Estimates, from a fitted model

Columns: ML-estimated band-gap energy [eV]; ML-estimated melting point [kelvins]; ML-estimated Debye temperature [kelvin]; ML-estimated heat of formation [eV/atom]; ML-estimated highest phonon frequency [cm⁻¹]
Co7O5F11 is 2.19, 1100, 370, -1.8, 690
AgTb(WO4)2 is 3.46, 1400, 300, -2.4, 920
Rb0.92Cs0.08I is 5.79, 870, 110, -1.7, 82
V2ZnSn0.15Ge0.85S4 is 0.79, 1400, 360, -0.9, 400
GeS4Bi2 is 0.96, 990, 200, -0.36, 310
Sr0.12Ba1.88Mn2Sb2O is 0.59, 1400, 230, -1.3, 400
Al0.87In0.13N is 4.71, 2300, 790, -1.4, 800
Ba3GeO5 is 4.39, 2000, 310, -2.8, 750